Machine-learning estimates, not calculations

ML-predicted r²SCAN+rVV10 gives the rhombohedral Sb(01-15)/trigonal PtSe2(0001) interface a work of separation W_sep of 0.27 J/m².

ML-predicted r²SCAN+rVV10 predicts that Fm-3m LaH2(110) on P-6m2 WC(10-10) has a work of separation W_sep of 2.44 J/m².